Surrogate-model predictions

With ML-r2SCAN+rVV10, we obtain for P6/mmm VB₂(101̄2)/I4̄2m Cu₂CdSnTe₄(001) (remark: this method failed a lab check: work of separation) a work of interfacial separation of 2.1 J/m².